NaNiAlF6 [P321]
functional: ML-r2SCAN
reflectance below the gap: 0.0324

amorphous Ba34Ta33Mg33 oxide
functional: ML-r²SCAN+rVV10
remark: a learned potential made the glass
mean coordination of the cations: 5.91